amorphous SiO2/HfO2 with an oxide layer of Mo; ML-r2SCAN (remark: a learned potential made the glass; this method failed a lab check; the HfO2 is largely crystalline); V_th shift: -0.245 V
In₈Ba in No. 139, (103) facet; ML-r2SCAN; work function: 3.62 eV